Estimated by a model fitted to DFT

Compound  Symmetry  Case  Functional  Remark  (4+/2+) transition level above the valence band [eV]
IGZO (InGaZnO₄)  P2/m  antimony-aluminum pair (SbZn–AlZn), ordered arrangement of the alloy atoms  ML-HSE  shallow levels aren't counted  1.77